Values estimated by a neural network (not first-principles results)

La2O3(0001) [P-3m1] on a LiCl(100) [Fm-3m] substrate by ML-r²SCAN+rVV10 with HSE06 band edges → VBM of La2O3 relative to LiCl 0.99 eV
NaO(10-10) [P-62m] on a SnO2(100) [P4_2/mnm] substrate by ML-r²SCAN+rVV10 with HSE06 band edges → VBM of NaO relative to SnO2 1.29 eV
Na2HgO2(001) [I4/mmm] on an In2Si2O7(110) [C2/m] substrate by ML-r²SCAN+rVV10 with HSE06 band edges → VBM of Na2HgO2 relative to In2Si2O7 1.78 eV
SiO2(101) [P4_32_12] on a LiZnP(110) [F-43m] substrate by ML-r²SCAN+rVV10 with HSE06 band edges → VBM of SiO2 relative to LiZnP -4.02 eV
SrSnO3(010) [Pnma] on a MgTe(10-10) [P6_3mc] substrate by ML-r²SCAN+rVV10 with HSE06 band edges → VBM of SrSnO3 relative to MgTe -2.46 eV
Fm-3m KBr(100) on I-42d CuAlS2(101) by ML-r²SCAN+rVV10 with HSE06 band edges → VBM of KBr relative to CuAlS2 -1.76 eV
CaCd2P2(10-11) [P-3m1] on a Mg2Sn(110) [Fm-3m] substrate, fit 2 by ML-r²SCAN+rVV10 with HSE06 band edges → VBM of CaCd2P2 relative to Mg2Sn -0.85 eV
Sr3As4(010) [Fdd2] on a Ca2SnO4(010) [Pbam] substrate by ML-r²SCAN+rVV10 with HSE06 band edges → VBM of Sr3As4 relative to Ca2SnO4 2.90 eV
C2/m HgCdO2(11-1) on Cmc21 K2Se3(110) by ML-r²SCAN+rVV10 with HSE06 band edges → VBM of HgCdO2 relative to K2Se3 -0.89 eV
AlGaAs2(100) [P-4m2] [zincblende (110)] on a LiI(100) [Fm-3m] substrate by ML-r²SCAN+rVV10 with HSE06 band edges → VBM of AlGaAs2 relative to LiI 1.57 eV
SnSe(010) [Cmcm] on a RbH(100) [Fm-3m] substrate by ML-r²SCAN+rVV10 with HSE06 band edges → VBM of SnSe relative to RbH 0.90 eV
RbBr(100) [Fm-3m] on a SrMg2Bi2(0001) [P-3m1] substrate by ML-r²SCAN+rVV10 with HSE06 band edges → VBM of RbBr relative to SrMg2Bi2 -4.45 eV
MgGeN2(010) [Pna2_1] on an InSb(110) [F-43m] substrate by ML-r²SCAN+rVV10 with HSE06 band edges → VBM of MgGeN2 relative to InSb -2.04 eV
Si2N2O(110) [Cmc2_1] on a K2Te(111) [Fm-3m] substrate by ML-r²SCAN+rVV10 with HSE06 band edges → VBM of Si2N2O relative to K2Te -1.60 eV
Pnna BiTaO4(010) on Fm-3m Rb2PtCl6(111) by ML-r²SCAN+rVV10 with HSE06 band edges → VBM of BiTaO4 relative to Rb2PtCl6 1.43 eV
P-3m1 CaCd2Sb2(0001) on Pca21 ZrO2(100) by ML-r²SCAN+rVV10 with HSE06 band edges → VBM of CaCd2Sb2 relative to ZrO2 4.57 eV